Estimates, from a fitted model

For each compound: ML-estimated bulk modulus B [GPa]; ML-estimated enthalpy of formation ΔH_f [eV/atom]; ML-estimated rigidity modulus [GPa]; ML-estimated volume per atom [Å³ per atom]
GdGa8Co4 = 120 -0.40 67 14.8
TmAgSe2 = 57 -1.3 24.5 24
CoGe4 = 110 -0.09 60 16.3
YAsS4 = 44 -1.0 19.4 23
CuSnB2O6 = 140 -2.1 72 9.7
Pr0.9Cu2.1O4 = 150 -1.8 56 11.6
NZr2 = 160 -1.4 85 16.0
Al2Ta3C = 220 -0.51 119 14.5